Estimates, from a fitted model

Columns: ML-estimated energy gap [eV]; ML-estimated total thermal conductivity [W/m·K]
Ni0.36Fe0.64O: 2.53 7.1
FeZn2PO6: 2.62 4.04
Hg7.5As4V0.18Cl5.82: 1.69 0.55
AlN0.97Sb0.03: 4.93 42.7
Cd0.97Zn0.03SnAs2: 0.28 5.4
W6PdCl4O29: 2.53 2.13
Al4Be5Te4Se7: 3.00 5.5
Cu1.8Ag0.2ZnSnSe4: 1.00 2.44
P2Au: 1.04 2.69
NaSnSbSe4: 1.45 0.64
BaSn0.95Si0.05O3: 3.25 7.3
AsPPd0.9Rh0.1: 0.53 7.0
SMo2Se3: 1.65 24.7
SnCdEuS4: 2.22 1.27
Ba0.85Sr0.15NClO3: 4.49 1.42
Lu0.74Dy0.26VO4: 3.65 6.3